Zr0.95Y0.05O1.975 glass
functional: ML-r2SCAN with HSE06's shift
remark: a learned potential made the glass; this method failed a lab check
estimated Tauc gap: 5.06 eV

B0.89Na0.11O1.39 glass
functional: ML-r2SCAN with HSE06's shift
remark: a learned potential made the glass; this method failed a lab check
estimated Tauc gap: 7.64 eV

amorphous Sb42Zn12Se23Te23
functional: ML-r2SCAN with HSE06's shift
remark: a learned potential made the glass; this method failed a lab check
estimated Tauc gap: 0.70 eV

amorphous Au56Ta44 oxide
functional: ML-r2SCAN with HSE06's shift
remark: a learned potential made the glass; this method failed a lab check
estimated Tauc gap: 3.64 eV

amorphous Fe92Zr8 oxide
functional: ML-r2SCAN with HSE06's shift
remark: a learned potential made the glass; this method failed a lab check
estimated Tauc gap: 3.86 eV

SiO2-MgO-SrO glass (41 mol% MgO and 10 mol% SrO, balance SiO2)
functional: ML-r2SCAN with HSE06's shift
remark: a learned potential made the glass; this method failed a lab check
estimated Tauc gap: 5.92 eV

amorphous Nb41Ti30Co21Zr8 oxide
functional: ML-r2SCAN with HSE06's shift
remark: a learned potential made the glass; this method failed a lab check
estimated Tauc gap: 4.06 eV

amorphous Zr31Al30Hf28B11 oxynitride with 17% N
functional: ML-r2SCAN with HSE06's shift
remark: a learned potential made the glass; this method failed a lab check
estimated Tauc gap: 4.11 eV

B0.64Al0.36OxNy glass (N/(N+O) = 0.5)
functional: ML-r2SCAN with HSE06's shift
remark: a learned potential made the glass; this method failed a lab check
estimated Tauc gap: 4.89 eV

Ge29Se20Te51 glass
functional: ML-r2SCAN with HSE06's shift
remark: a learned potential made the glass; this method failed a lab check
estimated Tauc gap: 0.74 eV

MgO-La2O3-Nb2O5-TiO2 glass (14.6 mol% La2O3, 12 mol% Nb2O5 and 8.9 mol% TiO2, balance MgO)
functional: ML-r2SCAN with HSE06's shift
remark: a learned potential made the glass; this method failed a lab check
estimated Tauc gap: 4.58 eV

Ta0.87Pb0.13O2.305 glass
functional: ML-r2SCAN with HSE06's shift
remark: a learned potential made the glass; this method failed a lab check
estimated Tauc gap: 4.48 eV

amorphous S82Zr10Nb8 oxide
functional: ML-r2SCAN with HSE06's shift
remark: a learned potential made the glass; this method failed a lab check
estimated Tauc gap: 4.54 eV

Si0.47Y0.3Sn0.23OxNy glass (N/(N+O) = 0.63)
functional: ML-r2SCAN with HSE06's shift
remark: a learned potential made the glass; this method failed a lab check
estimated Tauc gap: 3.30 eV

Zr0.83Sc0.17O1.915 glass
functional: ML-r2SCAN with HSE06's shift
remark: a learned potential made the glass; this method failed a lab check
estimated Tauc gap: 5.11 eV

SiO2-Al2O3-CaO glass (17 mol% Al2O3 and 11.7 mol% CaO, balance SiO2)
functional: ML-r2SCAN with HSE06's shift
remark: a learned potential made the glass; this method failed a lab check
estimated Tauc gap: 6.73 eV